Within ML-hybrid DFT (HSE06), In5As3P2 in C2 is found to have a predicted E_g of 0.86 eV.

PmPd4Hg in F-43m was studied in ML-DFT (r2SCAN), where its bulk modulus B equals 134 GPa.

Within ML-DFT (r2SCAN), the GdKO3 (10-12) surface in P6322 is found to have an ionization potential (IP) of 3.68 eV.

Within an ML model of the study of adsorption in HSE06 (starting from r2SCAN's structures), the MoAs2P2O10 (001) surface in C2/c is found to have a ΔE_H* (HSE06) of -0.39 eV.